Estimates, from a fitted model

# ML-estimated direct bandgap [electron-volts]; ML-estimated enthalpy of formation from the elements [eV per atom]; ML-estimated thermal conductivity [W m⁻¹ K⁻¹]
Al0.73Ga0.27As | 2.21 -0.55 18.6
Lu4Nb3N3O9 | 2.67 -2.9 2.31